Output of a DFT surrogate for real and hypothetical materials (not first-principles results).

ML-r²SCANh run on Ag4Ge3O12 [P31c, no. 159] (remark: without LO-TO splitting) finished: highest Γ-point phonon frequency = 808 cm^-1
ML-r²SCAN+rVV10 run on CdZn4S5 [P3m1, no. 156] (remark: without LO-TO splitting) finished: highest Γ-point phonon frequency = 369 cm^-1
ML-r²SCAN run on AgAsO3 [Cm, no. 8] (remark: without LO-TO splitting) finished: highest Γ-point phonon frequency = 813 cm^-1
ML-r²SCAN with hybrid band edges run on a-Mg0.8Sr0.2O/1L WS2 (remark: a learned potential made the glass; this method failed a lab check) finished: conduction band offset (Mg0.8Sr0.2O1 relative to WS2) = 2.97 eV
ML-r²SCAN run on La2Ag3Zn8Ga6 [R-3m, no. 166] finished: electrical resistivity at 300 K = 27.3 micro-ohm cm
ML-r²SCAN run on MnU2N3 [Immm, no. 71] finished: predicted bandgap = 0.00 eV
ML-r²SCAN run on S solute in Ta at 900 K finished: intergranular segregation free energy = -2.29 eV
ML-r²SCAN run on InGa2Ir3 [P6_3/mmc, no. 194] finished: heat of formation = -0.30 eV/atom
ML-r²SCAN with HSE06 band edges run on CsHgF4 [C2/c], Cs vacancy, in the growth that favours it most (remark: further charges may be stable) finished: defect formation energy E^f for a mid-gap Fermi level = 1.49 eV
ML-HSE06 run on InGa3O6 [P-1, no. 2], interstitial hydrogen (remark: further charges may be stable) finished: trap level E_t − E_v (+/0) = 3.75 eV
ML-r²SCAN+rVV10 run on Pb26HgS27 [Fm-3m, no. 225] finished: predicted bandgap = 0.58 eV
ML-r²SCAN+rVV10 run on Na (110)–corundum-type Ga2O3 (0001) interface (remark: this method failed a lab check) finished: W_sep = 1.50 J m-2
ML-r²SCAN+rVV10 run on elemental bismuth [R-3m, no. 166], dilute Ag impurity finished: solution energy relative to the elemental solute = 1.09 eV
an ML model of a dielectric-dependent hybrid + SOC run on AgNbO3–CaZrO3 heterointerface on a (001) SrSnO3 substrate (remark: this method failed a lab check) finished: hole barrier from AgNbO3 into CaZrO3 = 1.25 eV
ML-r²SCAN+rVV10 run on CuGaO2 [R-3m], (01-12) surface finished: IP = 5.01 eV
ML-r²SCAN+rVV10 run on carbon [P6_3/mmc, no. 194], dilute Co impurity finished: solution energy relative to the elemental solute = 5.32 eV
ML-r²SCAN run on AgPS3 [C2/c], neutral S vacancy, S-rich finished: defect formation enthalpy ΔH_f = 0.86 eV
ML-r²SCAN+rVV10 run on melt-quenched amorphous 62SiO2-21ZrO2-17GeO2 (mol%) (remark: a learned potential made the glass) finished: Young's modulus (Y) = 64 GPa
ML-r²SCAN run on Ag3InHfO5 [P2/c, no. 13] finished: effective mass of electrons = 0.49 m0
an ML model of the study of a defect (r²SCAN, against HSE06's band edges) run on cobalt titanium trioxide [R3c, no. 161], rhodium atom occupying a titanium lattice site (remark: further charges may be stable) finished: mid-gap defect formation energy in the most favourable chemical-potential limit = 0.39 eV
ML-r²SCAN+rVV10 run on Ba2Na4PaPb2Cl16 [P-1] finished: hole effective mass m_p* = 48 m0
ML-r²SCAN run on LiRh2 [R-3m, no. 166] finished: bulk modulus = 156 GPa
ML-r²SCAN on a learned potential's paths run on Tm3AlO6 [P2_1/c, no. 14], oxygen vacancy (V_O) diffusion, ion charge: -2, path: the easiest finished: migration energy barrier = 0.65 eV
an ML model of the study of a defect (r²SCAN+rVV10, against HSE06's band edges) run on C6H12O [Pc, no. 7], nitrogen atom occupying a carbon lattice site (remark: further charges may be stable) finished: mid-gap defect formation energy in the most favourable chemical-potential limit = 2.16 eV
ML-r²SCAN+rVV10 with HSE06 band edges run on CuPd(110) on HfO2(−111) (baddeleyite structure) finished: barrier height Φ_Bn = 2.32 eV
an ML model of a dielectric-dependent hybrid + SOC run on SrZr0.5Hf0.5O3–Y0.5Bi0.5Sc0.25In0.75O3 heterointerface on a (001) KTaO3 substrate (remark: this method failed a lab check) finished: hole barrier from SrZr0.5Hf0.5O3 into Y0.5Bi0.5Sc0.25In0.75O3 = -1.41 eV
ML-r²SCAN run on elemental chromium [Fm-3m, no. 225], dilute Ge impurity finished: solution energy relative to the elemental solute = -0.10 eV
ML-r²SCAN run on HfAu gate electrode on a-SiO2 (remark: a learned potential made the glass; this method failed a lab check) finished: gate electrode EWF = 4.05 eV
ML-HSE06 run on melt-quenched amorphous Si0.64La0.26Ti0.1O1.138N0.488 (remark: a learned potential made the glass) finished: predicted E_g (with band tails) = 3.58 eV
ML-r²SCAN run on amorphous SiO2/HfO2 with an oxide layer of 50% Bi and 50% Rb (remark: a learned potential made the glass; this method failed a lab check; the HfO2 is largely crystalline) finished: gate threshold voltage shift = -1.466 V
ML-r²SCAN run on Nb solute in Al at 600 K finished: intergranular segregation free energy = -0.38 eV
ML-HSE06 run on La2Fe2S5 [Cmc21], (100) surface, from the bulk band edges finished: IP = 4.91 eV